Output of a DFT surrogate for real and hypothetical materials (not calculations):

non-crystalline cobalt-iron-boron-carbon (54 at.% Co, 14 at.% Fe, 28 at.% B and 4 at.% C); ML-DFT (r2SCAN) (remark: a learned potential made the glass); mass density ρ_m: 7.82 g cm⁻³
Hf29.4Ti2Ta1.7O66.9 glass; ML-r2SCAN+rVV10 (remark: a learned potential made the glass); mass density ρ_m: 9.16 g cm⁻³
tin-germanium-antimony-selenium glass (13 at.% Sn, 9 at.% Ge, 23 at.% Sb and 55 at.% Se); ML-r2SCAN+rVV10 (remark: a learned potential made the glass); mass density ρ_m: 5.26 g cm⁻³
Te15.3W9.7Ta4.4O70.6 glass; ML-r2SCAN+rVV10 (remark: a learned potential made the glass); mass density ρ_m: 6.12 g cm⁻³
Si20.2Ge11.4B2O66.3 glass; ML-r2SCAN+rVV10 (remark: a learned potential made the glass); mass density ρ_m: 2.69 g cm⁻³
amorphous Al52Ga44Co4 oxide; ML-r2SCAN+rVV10 (remark: a learned potential made the glass); mass density ρ_m: 4.17 g cm⁻³
Al16.3Nb10.1Hf6.2Sc2.1O65.3 glass; ML-r2SCAN+rVV10 (remark: a learned potential made the glass); mass density ρ_m: 5.04 g cm⁻³
germanium-antimony glass (68 at.% Ge and 32 at.% Sb); ML-r2SCAN+rVV10 (remark: a learned potential made the glass); mass density ρ_m: 5.64 g cm⁻³
amorphous La47Bi45P8 oxide; ML-r2SCAN+rVV10 (remark: a learned potential made the glass); mass density ρ_m: 6.96 g cm⁻³
Zr15.1Hf12.7Pb3.9Y3.5O64.8 glass; ML-r2SCAN+rVV10 (remark: a learned potential made the glass); mass density ρ_m: 7.26 g cm⁻³
amorphous Ge37Se50S13; ML-r2SCAN+rVV10 (remark: a learned potential made the glass); mass density ρ_m: 4.06 g cm⁻³
Nb25.1Si4.1O70.8 glass; ML-r2SCAN+rVV10 (remark: a learned potential made the glass); mass density ρ_m: 3.86 g cm⁻³